{"formula": "monoclinic Yb7TlSi8O28", "sg": "P2_1", "case": "V_Yb, at the allowed chemical potentials that minimize its formation energy", "xc": "ML-r²SCAN with HSE06 band edges", "remark": "further charges may be stable", "formation energy ΔE_f with the Fermi level at the center of the bandgap [eV]": 3.6}
{"formula": "tetragonal Li3InSe2Cl2", "sg": "P-4m2", "case": "S_Cl", "xc": "an ML model of the study of a defect (r²SCAN+rVV10, against HSE06's band edges)", "remark": "further charges may be stable", "formation energy of the defect with the Fermi level at mid-gap, under growth conditions that favour it [eV]": 1.0}
{"formula": "monoclinic Cs3GaAs2", "sg": "P2_1/c", "case": "V_As, at the allowed chemical potentials that minimize its formation energy", "xc": "ML-r²SCAN+rVV10 with HSE06 band edges", "remark": "further charges may be stable", "formation energy ΔE_f with the Fermi level at the center of the bandgap [eV]": 0.8}
{"formula": "trigonal Bi4As2S3", "sg": "P-3m1", "case": "H_i", "xc": "an ML model of the study of a defect (r²SCAN+rVV10, against HSE06's band edges)", "remark": "further charges may be stable", "formation energy of the defect with the Fermi level at mid-gap, under growth conditions that favour it [eV]": 0.5}
{"formula": "orthorhombic Y2ZnS4", "sg": "Pnma", "case": "Mg_Y, at the allowed chemical potentials that minimize its formation energy", "xc": "ML-r²SCAN with HSE06 band edges", "remark": "further charges may be stable", "formation energy ΔE_f with the Fermi level at the center of the bandgap [eV]": 0.2}
{"formula": "CsLaV2O7", "sg": "P63/mmc", "case": "P on O's site", "xc": "an ML model of the study of a defect (r²SCAN, against HSE06's band edges)", "remark": "further charges may be stable", "formation energy of the defect with the Fermi level at mid-gap, under growth conditions that favour it [eV]": 4.0}
{"formula": "BaNbF7", "sg": "Pa-3", "case": "S on F's site, in the growth that favours it most", "xc": "ML-r²SCAN with HSE06 band edges", "remark": "further charges may be stable", "formation energy ΔE_f with the Fermi level at the center of the bandgap [eV]": 2.2}
{"formula": "monoclinic Cd2ZnTe3", "sg": "Cc", "case": "Ho_Zn, at the allowed chemical potentials that minimize its formation energy", "xc": "ML-r²SCAN+rVV10 with HSE06 band edges", "remark": "further charges may be stable", "formation energy ΔE_f with the Fermi level at the center of the bandgap [eV]": 1.2}
{"formula": "Y2Si2O7", "sg": "C2/m", "case": "F on O's site, in the growth that favours it most", "xc": "ML-r²SCAN with HSE06 band edges", "remark": "further charges may be stable", "formation energy ΔE_f with the Fermi level at the center of the bandgap [eV]": 0.1}
{"formula": "orthorhombic Sr3InF9", "sg": "Pnma", "case": "Sr_i, at the allowed chemical potentials that minimize its formation energy", "xc": "ML-r²SCAN with HSE06 band edges", "remark": "further charges may be stable", "formation energy ΔE_f with the Fermi level at the center of the bandgap [eV]": 0.8}
{"formula": "cubic Ca3Zn3Te2O12", "sg": "Ia-3d", "case": "H_i, at the allowed chemical potentials that minimize its formation energy", "xc": "ML-r²SCAN with HSE06 band edges", "remark": "further charges may be stable", "formation energy ΔE_f with the Fermi level at the center of the bandgap [eV]": 0.3}
{"formula": "trigonal SrCaMgP2", "sg": "P3m1", "case": "P_Ca, at the allowed chemical potentials that minimize its formation energy", "xc": "ML-r²SCAN with HSE06 band edges", "remark": "further charges may be stable", "formation energy ΔE_f with the Fermi level at the center of the bandgap [eV]": 2.3}
{"formula": "monoclinic ordered Cs0.5Rb0.5TlCl2", "sg": "P2/m", "case": "V_Tl", "xc": "an ML model of the study of a defect (r²SCAN+rVV10, against HSE06's band edges)", "remark": "further charges may be stable", "formation energy of the defect with the Fermi level at mid-gap, under growth conditions that favour it [eV]": 0.1}
{"formula": "monoclinic K2Te5", "sg": "C2/m", "case": "H_i", "xc": "an ML model of the study of a defect (r²SCAN, against HSE06's band edges)", "remark": "further charges may be stable", "formation energy of the defect with the Fermi level at mid-gap, under growth conditions that favour it [eV]": 1.5}
{"formula": "monoclinic Zn2Al2Se5", "sg": "Cc", "case": "As_Se", "xc": "an ML model of the study of a defect (r²SCAN, against HSE06's band edges)", "remark": "further charges may be stable", "formation energy of the defect with the Fermi level at mid-gap, under growth conditions that favour it [eV]": 0.6}
{"formula": "rhombohedral Bi2Te2S", "sg": "R-3m", "case": "Ni_i", "xc": "an ML model of the study of a defect (r²SCAN+rVV10, against HSE06's band edges)", "remark": "further charges may be stable", "formation energy of the defect with the Fermi level at mid-gap, under growth conditions that favour it [eV]": 0.9}
{"formula": "rhombohedral Ce3HfI3N4F", "sg": "R3", "case": "I_N, at the allowed chemical potentials that minimize its formation energy", "xc": "ML-r²SCAN+rVV10 with HSE06 band edges", "remark": "further charges may be stable", "formation energy ΔE_f with the Fermi level at the center of the bandgap [eV]": 3.2}
{"formula": "baghdadite (Ca3ZrSi2O9)", "case": "Nb_Zr, at the allowed chemical potentials that minimize its formation energy", "xc": "ML-r²SCAN with HSE06 band edges", "remark": "further charges may be stable", "formation energy ΔE_f with the Fermi level at the center of the bandgap [eV]": 0.2}
{"formula": "KCuU2V2O12", "sg": "Pc", "case": "interstitial Cu, in the growth that favours it most", "xc": "ML-r²SCAN with HSE06 band edges", "remark": "further charges may be stable", "formation energy ΔE_f with the Fermi level at the center of the bandgap [eV]": 0.6}
{"formula": "tetragonal Be4CdPo5", "sg": "I-4", "case": "V_Cd, at the allowed chemical potentials that minimize its formation energy", "xc": "ML-r²SCAN with HSE06 band edges", "remark": "further charges may be stable", "formation energy ΔE_f with the Fermi level at the center of the bandgap [eV]": 0.1}
{"formula": "trigonal NiO2", "sg": "P-3m1", "case": "Bi_Ni", "xc": "an ML model of the study of a defect (r²SCAN+rVV10, against HSE06's band edges)", "remark": "further charges may be stable", "formation energy of the defect with the Fermi level at mid-gap, under growth conditions that favour it [eV]": 1.7}
{"formula": "triclinic K3AlAs2", "sg": "P-1", "case": "Zn_As, at the allowed chemical potentials that minimize its formation energy", "xc": "ML-r²SCAN+rVV10 with HSE06 band edges", "remark": "further charges may be stable", "formation energy ΔE_f with the Fermi level at the center of the bandgap [eV]": 1.2}
{"formula": "Sc2Se3", "sg": "C2/m", "case": "Sc vacancy, in the growth that favours it most", "xc": "ML-r²SCAN with HSE06 band edges", "remark": "further charges may be stable", "formation energy ΔE_f with the Fermi level at the center of the bandgap [eV]": 1.2}
{"formula": "Cs2RbGa9", "sg": "I-4m2", "case": "Sr on Rb's site, in the growth that favours it most", "xc": "ML-r²SCAN with HSE06 band edges", "remark": "further charges may be stable", "formation energy ΔE_f with the Fermi level at the center of the bandgap [eV]": 0.5}
{"formula": "monoclinic Mg3Al2N4", "sg": "C2/c", "case": "F_i", "xc": "an ML model of the study of a defect (r²SCAN, against HSE06's band edges)", "remark": "further charges may be stable", "formation energy of the defect with the Fermi level at mid-gap, under growth conditions that favour it [eV]": 2.7}
{"formula": "tetragonal ordered Hg0.5Zn0.5Se", "sg": "P-4m2", "case": "Al_Zn, at the allowed chemical potentials that minimize its formation energy", "xc": "ML-r²SCAN with HSE06 band edges", "remark": "further charges may be stable", "formation energy ΔE_f with the Fermi level at the center of the bandgap [eV]": -0.3}
{"formula": "barium tetragermanate-type BaSi4O9", "sg": "P321", "case": "Ga_Si, at the allowed chemical potentials that minimize its formation energy", "xc": "ML-r²SCAN with HSE06 band edges", "remark": "further charges may be stable", "formation energy ΔE_f with the Fermi level at the center of the bandgap [eV]": -0.1}
{"formula": "tetragonal Sr2GaSbO6", "sg": "I4/m", "case": "N_O, at the allowed chemical potentials that minimize its formation energy", "xc": "ML-r²SCAN with HSE06 band edges", "remark": "further charges may be stable", "formation energy ΔE_f with the Fermi level at the center of the bandgap [eV]": 3.4}
{"formula": "tetragonal Cu2HgSiTe4", "sg": "I-42m", "case": "Cr_Cu, at the allowed chemical potentials that minimize its formation energy", "xc": "ML-r²SCAN+rVV10 with HSE06 band edges", "remark": "further charges may be stable", "formation energy ΔE_f with the Fermi level at the center of the bandgap [eV]": 1.5}
{"formula": "monoclinic CaTiSiO5", "sg": "C2/c", "case": "V_Ca", "xc": "an ML model of the study of a defect (r²SCAN, against HSE06's band edges)", "remark": "further charges may be stable", "formation energy of the defect with the Fermi level at mid-gap, under growth conditions that favour it [eV]": 1.7}
{"formula": "YSbSe3", "sg": "R-3", "case": "Si on Sb's site, in the growth that favours it most", "xc": "ML-r²SCAN+rVV10 with HSE06 band edges", "remark": "further charges may be stable", "formation energy ΔE_f with the Fermi level at the center of the bandgap [eV]": 1.0}
{"formula": "monoclinic YCuSe2", "sg": "C2/m", "case": "Mg_Cu, at the allowed chemical potentials that minimize its formation energy", "xc": "ML-r²SCAN with HSE06 band edges", "remark": "further charges may be stable", "formation energy ΔE_f with the Fermi level at the center of the bandgap [eV]": 1.2}